Estimated by a model fitted to DFT

According to estimated HSE06, C at an interstitial site immediately neighbouring N on the O sublattice in monoclinic ZrO2 in P21/c has a charge-conserving binding energy for N_O(-1) + C_i(0) → N_O–C_i(-1) of 0.87 eV.
At the surrogate HSE06 level, the Br-on-O substitution immediately neighbouring Na substituting for Mg in MgO in Fm-3m (remark: shallow levels aren't counted) shows a E(+2/+1) − E_VBM of 0.26 eV.